Calculated results with some random noise added

polar orthorhombic hafnium oxide (No. 29), Ta_Hf-Zr_Hf associate by approximate HSE06 => E(-1/-3) - E_VBM 5.38 eV
monoclinic zirconia (No. 14), v_O-H_i associate by approximate HSE06 => E(-1/-2) - E_VBM 5.24 eV
corundum (alumina), Hf_Al-Y_Al associate by approximate HSE06 => E(0/-1) - E_VBM 7.55 eV
cubic yttrium oxide, Ca_Y-N_O associate by approximate HSE06 => E(-1/-2) - E_VBM 2.87 eV
beta-Ga2O3 (C2/m), Ca on Ga's site next to F on O's site by approximate HSE06 => E(+1/0) - E_VBM 0.66 eV
beta-silicon nitride, C_N-Ti_Si associate by approximate HSE06 => E(-1/-2) - E_VBM 4.49 eV
wurtzite AlN (P63mc), Be on Al's site next to Si on Al's site by approximate HSE06 => E(+1/0) - E_VBM -0.08 eV
diamond cubic Si (Fd-3m), Sb on Si's site next to a vacancy of Si by approximate HSE06 (remark: at or just beyond a band edge in HSE06) => E(+2/+1) - E_VBM -0.1 eV
ordered Hf0.5Zr0.5O2 (No. 7), La_Hf-Ti_Hf associate, chemically ordered alloy by approximate HSE06 => E(-1/-2) - E_VBM 4.01 eV
sinoite (disilicon dinitride oxide), F_O-v_O associate by approximate HSE06 => E(+1/-1) - E_VBM 3.69 eV
alpha-quartz SiO2 (P3221), Hf on Si's site next to S on O's site by approximate HSE06 (remark: the host may rearrange around Hf_Si–S_O(+2)) => E(+2/+1) - E_VBM 1.31 eV
gallium nitride, Mn_Ga-v_Ga associate by approximate HSE06 => E(+1/0) - E_VBM 0.77 eV
diamond-cubic Ge (Fd-3m), Bi on Ge's site next to a vacancy of Ge by approximate HSE06 => E(-1/-2) - E_VBM 0.34 eV
bixbyite In2O3 (Ia-3), Mg on In's site by approximate HSE06 => E(0/-1) - E_VBM 0.53 eV
α-quartz germanium dioxide, Y_Ge-v_O associate by approximate HSE06 (remark: a lower state of Y_Ge–v_O(+2) may be missing) => E(+2/+1) - E_VBM 1.28 eV
hexagonal La2O3 (P-3m1), Hf on La's site next to Y on La's site by approximate HSE06 => E(+1/0) - E_VBM 5.13 eV